# Learned estimates of DFT results

tetragonal Sc2NTe2 (001) surface (I4/mmm, no. 139) by ML-r2SCAN+D4 => E_vac − EF 5.62 eV
monoclinic TaBeGa intermetallic (C2/m, no. 12), (001) surface plane by ML-RPBE => RPBE adsorption energy of S -2.09 eV
rhombohedral LaSi2C (R-3m, no. 166) by ML-r2SCAN, quasi-harmonic to first order => average linear CTE at 300 K (r2SCAN) 7.9 ppm/°C
orthorhombic actinium scandium selenide (AcScSe3) (Pnma, no. 62) by an ML model of an optimally tuned hybrid with spin-orbit coupling => predicted electronic band gap 2.01 eV
ML WS2/VN(100) interface by ML-r2SCAN+rVV10 => unrelaxed interfacial cleavage energy 0.57 J/m2
Li3Y2USe6 (C2/m) by ML-HSE => electronic dielectric constant 6.62
rhombohedral PtCoO2(0001)/tetragonal PrSF(001) by ML-r2SCAN+rVV10 with HSE06 band edges (remark: this method failed a lab check; 4f levels left out) => electron barrier height 0.03 eV
monoclinic Na3CaIn4Ga3Se13 (Pc, no. 7) by ML-r²SCAN => electronic contribution to the dielectric constant from r2SCAN 5.36
Na(110) in contact with CaO(001) (rock salt structure) by ML-r2SCAN+rVV10 with HSE06 band edges => electron barrier height 1.86 eV
triclinic BaCa2Si9Sb3P11 (P-1, no. 2) by ML-QSGW => predicted electronic band gap 1.67 eV
ML MoTe2/VTe2 interface by ML-r2SCAN+rVV10 with HSE06 band edges (remark: this method failed a lab check) => electron barrier height 1.02 eV
interface between TiCu2Al and GaAs(100) by ML-r²SCAN => interface energy 0.91 J/m2
orthorhombic ScGe(010)/orthorhombic YCuS2(001) by ML-r2SCAN+rVV10 with HSE06 band edges (remark: this method failed a lab check) => electron barrier height 0.50 eV
Ni2SbSe2 homobilayer by ML-r2SCAN+rVV10 (remark: this method failed a lab check) => work of separation 0.492 J/m2
tetragonal lithium copper gallium telluride (LiCuGa2Te4) (I-42m, no. 121) by ML-HSE => predicted electronic band gap 1.12 eV
orthorhombic sodium bismuth titanium oxide (NaBiTi2O6) (Amm2, no. 38) by ML-r²SCAN (remark: without LO-TO splitting) => highest-frequency Γ mode without LO–TO splitting 844 cm⁻¹